# Neural-network predictions for real and hypothetical materials (not calculations)

Task: estimate the ML-r2SCAN meta-GGA result for Mn4Ru5Zn [Pbam].
Answer: mean-field critical temperature 902 K

Task: estimate the ML-r²SCAN+rVV10 result for Ba4Sb2O(001) deposited on YOF(0001).
Answer: dipole-induced potential shift at the interface 0.38 eV